Learned estimates of DFT results for real and hypothetical materials (not simulated directly)

Within ML-r2SCAN+rVV10, Bi4Te2Se3O (#15) is found to have an electron band mass of 0.226 mₑ.